Surrogate-model predictions

surrogate HSE06 predicts that substitutional C on the O sublattice next to interstitial Co in hafnon, HfSiO4 (remark: shallow levels aren't counted) has a +8/+6 charge-state transition energy above the VBM of 1.39 eV. ML-estimated HSE06 predicts that a complex of potassium in place of one gallium atom and an extra, interstitial oxygen atom in wurtzite GaN (remark: shallow levels aren't counted) has a transition level above valence band (0/-1) of 1.23 eV. ML-estimated HSE06 predicts that the Cl_N-V_Al complex in wurtzite AlN [P63mc] (remark: shallow levels aren't counted) has a ε(+1/0) − E_V of 1.59 eV. ML-predicted HSE06 predicts that the Si_O-N_i pair in HfO2 [Pca21] (remark: shallow levels aren't counted) has a transition level above valence band (+3/+1) of 3.04 eV. ML-predicted HSE06 gives Hf on In's site next to Li on In's site in bixbyite In2O3 (remark: shallow levels aren't counted) a location of ε(+1/0) above the valence band edge of 0.61 eV. estimated HSE06 gives interstitial hydrogen beside a bismuth atom occupying a carbon site in 4H-SiC (remark: shallow levels aren't counted) a +2/0 thermodynamic level (from VBM) of 1.27 eV. ML-HSE06 gives As on Zr's site next to interstitial H in zircon, ZrSiO4 (remark: shallow levels aren't counted) a ε(-2/-4) above the valence band maximum of 6.12 eV. surrogate HSE06 gives Mg substituting for Al with the Cu interstitial as its nearest neighbour in theta-Al2O3 [C2/m] (remark: shallow levels aren't counted) a (+1/0) level measured from the valence band maximum of 2.75 eV.